# Output of a DFT surrogate (not simulated directly)

## CsHGa (Amm2)
ML-r2SCAN+rVV10 shifted to the HSE06 gap results
ideal solar conversion efficiency of a 0.5 micron thick PV cell without phonon-assisted absorption: 26 %